Estimated by a model fitted to DFT

A carbon-on-oxygen substitution neighboring an indium-on-zirconium substitution in ordered Hf0.5Zr0.5O2 (space group No. 7) (an ordered alloy) was studied in estimated hybrid DFT (HSE06), where its binding energy of the complex (C_O^{+2} + In_Zr^{-1} -> (C_O-In_Zr)^{+1}, positive means attraction) equals 0.9 eV.

A selenium-on-nitrogen substitution neighboring a tantalum-on-silicon substitution in disilicon dinitride oxide (space group No. 36) was studied in ML-predicted hybrid DFT (HSE06), where its binding energy of the complex (neutral pair from neutral constituents, positive means attraction) equals 2.39 eV.

Within ML-DFT (r2SCAN), Y migration by the interstitial mechanism in SrTiO3 (space group I4/mcm) (tetragonal, charge +3) is found to have a migration barrier of 1.8 eV.

Within ML-estimated hybrid DFT (HSE06), W on Ga's site next to interstitial N in beta-Ga2O3 (space group C2/m) (remark: shallow levels aren't counted) is found to have a trap level Et − Ev (+2/+3) of 0.71 eV.

Within ML-estimated hybrid DFT (HSE06), silver on a lattice site neighboring a native silicon interstitial in diamond cubic elemental silicon (space group No. 227) is found to have a binding energy of the complex (neutral pair from neutral constituents, positive means attraction) of 3.09 eV.

Within estimated hybrid DFT (HSE06), P on W's site next to Sc on W's site in 2H-WSe2 (space group P63/mmc) is found to have a binding energy of the complex (neutral pair from neutral constituents, positive means attraction) of 0.91 eV.

Be on Ga's site next to Ni on Ga's site in wurtzite GaN (space group P63mc) was studied in estimated hybrid DFT (HSE06), where its binding energy of the complex (Be_Ga^{0} + Ni_Ga^{+1} -> (Be_Ga-Ni_Ga)^{+1}, positive means attraction) equals 0.4 eV.

Within ML-predicted hybrid DFT (HSE06), a magnesium-on-hafnium substitution neighboring beryllium at an interstitial site in monoclinic hafnium dioxide is found to have a binding energy of the complex (Mg_Hf^{-2} + Be_i^{+2} -> (Mg_Hf-Be_i)^{0}, positive means attraction) of 1.91 eV.

Ca on Ga's site next to Si on As's site in zinc-blende GaAs (space group F-43m) was studied in estimated hybrid DFT (HSE06), where its binding energy of the complex (Ca_Ga^{-1} + Si_As^{-1} -> (Ca_Ga-Si_As)^{-2}, positive means attraction) equals -0.67 eV.

An iron-on-zirconium substitution neighboring a nitrogen-on-oxygen substitution in baddeleyite (zirconium oxide) was studied in ML-hybrid DFT (HSE06), where its binding energy of the complex (Fe_Zr^{-1} + N_O^{+2} -> (Fe_Zr-N_O)^{+1}, positive means attraction) equals 1.32 eV.

Within estimated hybrid DFT (HSE06), a carbon-on-fluorine substitution neighboring nitrogen at an interstitial site in fluorite calcium difluoride (remark: shallow levels aren't counted) is found to have a trap level Et − Ev (0/+1) of 5.17 eV.

Within ML-estimated hybrid DFT (HSE06), a sulfur-on-nitrogen substitution neighboring fluorine at an interstitial site in h-boron nitride (space group No. 194) is found to have a binding energy of the complex (neutral pair from neutral constituents, positive means attraction) of 5.77 eV.

A carbon-on-silicon substitution neighboring iron at an interstitial site in zinc blende Si0.5Ge0.5 (space group No. 216) (an ordered alloy) was studied in ML-hybrid DFT (HSE06) (remark: shallow levels aren't counted), where its trap depth Ec − Et (0/+1) equals 0.51 eV.

Within estimated hybrid DFT (HSE06), Hf on La's site next to interstitial K in hexagonal La2O3 (space group P-3m1) is found to have a binding energy of the complex (Fermi level in the middle of the gap, positive means attraction) of 0.3 eV.

Ca on Si's site next to Hf on Si's site in α-quartz SiO2 (space group P3221) was studied in surrogate hybrid DFT (HSE06), where its binding energy of the complex (Ca_Si^{-1} + Hf_Si^{0} -> (Ca_Si-Hf_Si)^{-1}, positive means attraction) equals 0.51 eV.

Within ML-predicted hybrid DFT (HSE06), interstitial C next to interstitial Li in 4H-SiC (space group P63mc) (remark: shallow levels aren't counted) is found to have a trap level Et − Ev (+1/+2) of 0.75 eV.